Surrogate-model predictions

We ran ML-r2SCAN+rVV10 on P42/mnm MoO2(001) on Fm-3m Ir2P(100) and found that its work of separation W$_{sep}$ is 2.51 J/m². When Fm-3m ZrC(100) on Fm-3m Au(100) is calculated with ML-r2SCAN+rVV10, the work of separation W$_{sep}$ is 2.29 J/m². We ran ML-r2SCAN+rVV10 on RuO$_{2}$ (100) [P4$_{2}$/mnm] on top of Ti$_{3}$InN (100) [Pm$\bar{3}$m] and found that its work of separation W$_{sep}$ is 5.22 J/m². When FeCo (110) [Pm$\bar{3}$m] on top of Ta (100) [Im$\bar{3}$m] is calculated with ML-r2SCAN+rVV10, the work of separation W$_{sep}$ is 4.28 J/m².